Sc2Ni2Ga3Al (space group Cm) / ML-r²SCAN / CIELAB lightness L*: 77.0